Ga2GeS (R-3m) was studied in ML-r²SCAN, where its bare plasma frequency ω_pl equals 2.02 eV.
The (101) face of Al4HfN5 (C2/m) was studied in ML-r²SCAN, where its vacuum work function equals 2.31 eV.
Within ML-HSE06+SOC, the InxAl1−xAs (x = 0.75)–aluminum antimonide heterointerface (substrate: InP(001)) (remark: this method failed a lab check) is found to have a conduction band offset E_c(AlSb) − E_c(In0.75Al0.25As) of 0.71 eV.
BiGa(BO3)2 (C2) was studied in ML-PBE0 (remark: without LO-TO splitting), where its top zone-centre optical mode equals 1438 1/cm.
A neutral F vacancy defect in RaAlF5 (P212121) (F-rich) was studied in ML-r²SCAN, where its E_f equals 6.77 eV.
Within ML-HSE06+D3, Li3InB2Te2S4 (Cm) is found to have a formation enthalpy of -0.76 eV atom⁻¹.
Zr8Sc6ZnP3N3 (P63/mcm) was studied in ML-r²SCAN, where its direction-averaged coefficient of linear thermal expansion (CLTE) at 300 K equals 8.5 ×10⁻⁶ K⁻¹.
Th2InPd3Pt (Pmma) was studied in ML-r²SCAN, where its estimated bandgap energy equals 0.00 eV.